Surrogate-model predictions

According to estimated r2SCAN+rVV10, cubic Fe(110)/orthorhombic Ag2GeS3(100) (remark: this method failed a lab check: work of separation) has an ideal work of separation (W_sep) of 1.94 J/m^2. According to estimated r2SCAN+rVV10, Fm-3m Co(100) on Pbcn V2C(111) has an ideal work of separation (W_sep) of 4.47 J/m^2. According to estimated r2SCAN+rVV10, cubic ScPt3(111)/face-centered cubic Pb(111) has an ideal work of separation (W_sep) of 2.27 J/m^2. According to estimated r2SCAN+rVV10, hexagonal TaB2(0001)/rhombohedral Sb2TeSe2(0001) (remark: this method failed a lab check: work of separation) has an ideal work of separation (W_sep) of 2.52 J/m^2. According to estimated r2SCAN+rVV10, tetragonal Nb4N5(100)/B1 LuN(100) (remark: this method failed a lab check: work of separation) has an ideal work of separation (W_sep) of 1.48 J/m^2. At the estimated r2SCAN+rVV10 level, Fm-3m PtIn2(111) on Pm-3m SrHg(110) shows an ideal work of separation (W_sep) of 1.54 J/m^2. According to estimated r2SCAN+rVV10, R-3m NaInS2(10-14) on F-43m ZnS(110) has an ideal work of separation (W_sep) of 0.6 J/m^2. At the estimated r2SCAN+rVV10 level, hexagonal Zr(0001)/3C-Ag(110) shows an ideal work of separation (W_sep) of 2.87 J/m^2.